These calculated values have been blurred a little, so none is exact

aluminum nitride, calcium-germanium pair (CaAl–GeAl); approximate HSE06; pairing energy for (Ca_Al–Ge_Al)⁺¹ from Ca_Al⁰ + Ge_Al⁺¹ (energy released on pairing) 0.11 eV
2H-WS2 (P63/mmc), Mo on W's site next to a vacancy of W; approximate HSE06; pairing energy for neutral pair from neutral constituents (energy released on pairing) 0.3 eV
silicon, gallium-zinc pair (GaSi–ZnSi); approximate HSE06; pairing energy for neutral pair from neutral constituents (energy released on pairing) 0.79 eV
gallium nitride, aluminum-aluminum pair (AlGa–AlGa); approximate HSE06; pairing energy for Fermi level in the middle of the gap (energy released on pairing) -0.04 eV